Estimated by a model fitted to DFT

Task: estimate the ML-estimated r²SCAN+rVV10 result for P63/mmc Ti3Al(0001) on R-3m Bi2Te2Se(0001) (remark: this method failed a lab check: work of separation).
Answer: work of separation 1.4 J/m2

Task: estimate the ML-estimated r²SCAN+rVV10 result for ThSiO4(110) with a SrSi6N8(100) overlayer.
Answer: work of separation 1.8 J/m2

Q: What does ML-estimated r²SCAN+rVV10 give for Pm-3m LaMg(110) on Pnnm OsSb2(110) (remark: this method failed a lab check: work of separation)?
A: The work of separation is 2.1 J/m2.

Q: What does ML-estimated r²SCAN+rVV10 give for Pm-3m BaMoO3(100) on P63/mmc WSe2(0001) (remark: this method failed a lab check: work of separation)?
A: The work of separation is 0.9 J/m2.

Task: estimate the ML-estimated r²SCAN+rVV10 result for Au(111) with a VIr3(110) overlayer.
Answer: work of separation 3.2 J/m2

Task: estimate the ML-estimated r²SCAN+rVV10 result for CuBS2(101) with a NaI(100) overlayer.
Answer: work of separation 0.5 J/m2

Q: What does ML-estimated r²SCAN+rVV10 give for LaCuO3(11-20) with a HfRu(110) overlayer?
A: The work of separation is 5.3 J/m2.

Task: estimate the ML-estimated r²SCAN+rVV10 result for CdAs2(110) with a Sn(100) overlayer (remark: this method failed a lab check: work of separation).
Answer: work of separation 0.8 J/m2

Task: estimate the ML-estimated r²SCAN+rVV10 result for Zr(0001) on La-ended La2SiO5(010) (X1 oxyorthosilicate structure) (remark: this method failed a lab check: a work of adhesion's change between two substrates).
Answer: work of separation 1.9 J/m2

Q: What does ML-estimated r²SCAN+rVV10 give for ScB12(110) with a Ti2AlN(0001) overlayer?
A: The work of separation is 5.7 J/m2.

Q: What does ML-estimated r²SCAN+rVV10 give for Fd-3m LuIr2(100) on Ibam Ti6Ge5(010)?
A: The work of separation is 3.9 J/m2.

Q: What does ML-estimated r²SCAN+rVV10 give for PdSi(111) with a Cr(110) overlayer (remark: this method has passed no lab check, and failed one on pairs that react)?
A: The work of separation is 3.6 J/m2.